A fitted model's guesses for real and hypothetical materials (not first-principles results):

When the trigonal titanium diselenide (0001)/tetragonal bismuth oxytelluride (101) interface is calculated with ML-r2SCAN+rVV10 (remark: this method failed a lab check), the separation work is 0.45 J/m^2. When P42/mnm TiO2(100) on Fm-3m SrO(100) is calculated with ML-r2SCAN+rVV10 (remark: this method failed a lab check), the separation work is 0.45 J/m^2. When I4/m Hf5Te4(110) on R-3m Sr2NI(10-11), fit 2 is calculated with ML-r2SCAN+rVV10 (remark: this method failed a lab check), the separation work is 0.55 J/m^2. When the trigonal hafnium diselenide (0001)/hexagonal beryllium oxide (11-20) interface is calculated with ML-r2SCAN+rVV10 (remark: this method failed a lab check), the separation work is 0.30 J/m^2. We ran ML-r2SCAN+rVV10 on the B2 ErMg (100)/c-BN (110) interface (remark: this method failed a lab check) and found that its separation work is 2.11 J/m^2. We ran ML-r2SCAN+rVV10 on the trigonal Ni2In3 (10-10)/CsCl-type NdHg (110) interface (remark: this method failed a lab check) and found that its separation work is 2.26 J/m^2. When the hexagonal Ta2AlC (0001)/cubic gallium arsenide (110) interface is calculated with ML-r2SCAN+rVV10 (remark: this method failed a lab check), the separation work is 2.99 J/m^2. We ran ML-r2SCAN+rVV10 on the α2-Ti3Al (10-10)/monoclinic manganese phosphorus trisulfide (001) interface (remark: this method failed a lab check) and found that its separation work is 2.66 J/m^2. When the B27-TiB (101)/rhombohedral GST124 (0001) interface is calculated with ML-r2SCAN+rVV10 (remark: this method failed a lab check), the separation work is 2.42 J/m^2. We ran ML-r2SCAN+rVV10 on the hexagonal PtSb (10-11)/NiGa2 (001) (Fddd) interface (remark: this method failed a lab check) and found that its separation work is 2.44 J/m^2. When the orthorhombic Ru5Si3 (010)/monoclinic zirconium trisulfide (001) interface is calculated with ML-r2SCAN+rVV10 (remark: this method failed a lab check), the separation work is 1.52 J/m^2. We ran ML-r2SCAN+rVV10 on the tantalum nitride (10-10) (P-6m2)/orthorhombic Ag2GeS3 (110) interface (remark: this method failed a lab check) and found that its separation work is 0.65 J/m^2. When P6/mmm LaCu2(10-11) on Pna21 CdP2(010) is calculated with ML-r2SCAN+rVV10 (remark: this method failed a lab check), the separation work is 1.76 J/m^2. When the rock-salt thorium monoselenide (100)/orthorhombic hafnium disilicide (021) interface is calculated with ML-r2SCAN+rVV10 (remark: this method failed a lab check), the separation work is 1.74 J/m^2. When R-3m LiCoO2(10-14) on Cmc21 SrBi2Ta2O9(100), fit 2 is calculated with ML-r2SCAN+rVV10 (remark: this method failed a lab check), the separation work is 1.27 J/m^2. We ran ML-r2SCAN+rVV10 on Fm-3m KI(100) on Cmc21 K2S3(010) (remark: this method failed a lab check) and found that its separation work is 0.34 J/m^2. When the hexagonal hafnium (0001)/monoclinic lanthanum disilicate (011) interface is calculated with ML-r2SCAN+rVV10 (remark: this method failed a lab check), the separation work is 1.26 J/m^2. We ran ML-r2SCAN+rVV10 on the tetragonal HfSiS (001)/L12 NbRh3 (100) interface (remark: this method failed a lab check) and found that its separation work is 2.53 J/m^2. When the fcc cobalt (111)/hexagonal zinc oxide (10-10) interface is calculated with ML-r2SCAN+rVV10 (remark: this method failed a lab check), the separation work is 1.90 J/m^2. We ran ML-r2SCAN+rVV10 on the WC-type molybdenum phosphide (10-11)/rhombohedral KErS2 (0001) interface, fit 2 (remark: this method failed a lab check) and found that its separation work is 0.37 J/m^2. We ran ML-r2SCAN+rVV10 on the tetragonal trinickel phosphide (110)/orthorhombic lanthanum yttrium oxide (001) interface, fit 4 (remark: this method failed a lab check) and found that its separation work is 1.59 J/m^2. We ran ML-r2SCAN+rVV10 on the hexagonal magnesium diboride (0001)/trigonal silicon ditelluride (01-11) interface (remark: this method failed a lab check) and found that its separation work is 2.00 J/m^2. We ran ML-r2SCAN+rVV10 on the tetragonal tantalum dioxide (100)/rhombohedral thallium antimony telluride (0001) interface (remark: this method failed a lab check) and found that its separation work is 0.27 J/m^2. When the orthorhombic AuSn4 (001)/trigonal calcium magnesium nitride (10-11) interface is calculated with ML-r2SCAN+rVV10 (remark: this method failed a lab check), the separation work is 0.88 J/m^2. We ran ML-r2SCAN+rVV10 on P4/mmm MnPd(001) on Fm-3m PbTe(100) (remark: this method failed a lab check) and found that its separation work is 1.57 J/m^2. When the tantalum nitride (10-11) (P-62m)/α-CdP2 (010) interface is calculated with ML-r2SCAN+rVV10 (remark: this method failed a lab check), the separation work is 1.55 J/m^2. When the tetragonal zirconium dihydride (101)/orthorhombic platinum silicide (101) interface, fit 3 is calculated with ML-r2SCAN+rVV10 (remark: this method failed a lab check), the separation work is 2.54 J/m^2. When F-43m BP(110) on P63/mmc WSe2(0001) is calculated with ML-r2SCAN+rVV10 (remark: this method failed a lab check), the separation work is 0.30 J/m^2. When the orthorhombic platinum silicide (101)/rock-salt magnesium oxide (100) interface, fit 2 is calculated with ML-r2SCAN+rVV10 (remark: this method failed a lab check), the separation work is 0.84 J/m^2. We ran ML-r2SCAN+rVV10 on the β-PbF2 (111)/tetragonal iron platinum (100) interface, fit 2 (remark: this method failed a lab check) and found that its separation work is 1.29 J/m^2. We ran ML-r2SCAN+rVV10 on the hexagonal tantalum disilicide (0001)/kesterite Cu2ZnGeTe4 (100) interface (remark: this method failed a lab check) and found that its separation work is 1.56 J/m^2. We ran ML-r2SCAN+rVV10 on Pm-3m CoAl(110) on R-3m MgCN2(01-12) (remark: this method failed a lab check) and found that its separation work is 0.64 J/m^2.